an ML model of the study of adsorption in HSE06 (starting from r2SCAN's structures) predicts that the (111) surface of CsBe2TiF8 (P-1) has an E_ads of CO (HSE06) of -0.31 eV.
ML-RPBE gives a (0001)-oriented surface of Ca₂Ir₃Se₈ (R3̄m) a ΔE_H (RPBE) of -0.12 eV.
ML-r²SCAN predicts that a (2 1 0)-oriented surface of dichromium boride (Pnma) has a DFT-r2SCAN adsorption energy of atomic sulfur of -2.88 eV.
an ML model of the study of adsorption in HSE06+D4 (starting from r2SCAN's structures) predicts that a (1 1 1)-oriented surface of Ti₄Bi₂P (I4/mcm) has an E_ads(Cl) from HSE06+D4 of -2.80 eV.
ML-r²SCAN predicts that a (011̄5)-oriented surface of Sc₂TlP (R3̄m) has a DFT-r2SCAN adsorption energy of atomic hydrogen of -0.54 eV.
ML-r²SCAN gives a (2 1 1)-oriented surface of Nb₂CrB₂ (P4/mbm) a DFT-r2SCAN adsorption energy of atomic fluorine of -2.29 eV.
ML-RPBE gives a (4 1 1)-oriented surface of La₃Cu₂S₆ (I4/mmm) a ΔE_H (RPBE) of -0.14 eV.
ML-r²SCAN gives a (1 0 0)-oriented surface of La₂ZrCo (Pnma) a DFT-r2SCAN adsorption energy of atomic hydrogen of -0.99 eV.
ML-RPBE gives the (010) surface of Sr2Zn5Si (Cmcm) a ΔE_C (RPBE) of 2.84 eV.
ML-RPBE predicts that a (1 0 4)-oriented surface of Co₆O₇ (P1̄) has a ΔE_O (RPBE) of 2.15 eV.
ML-r²SCAN gives a (1 0 0)-oriented surface of PdAsSe (P2₁3) a DFT-r2SCAN adsorption energy of atomic sulfur of 0.23 eV.
an ML model of the study of adsorption in HSE06+D4 (starting from r2SCAN's structures) predicts that a (0 1 0)-oriented surface of CaIrO₄ (Cmmm) has an E_ads(O) from HSE06+D4 of 3.45 eV.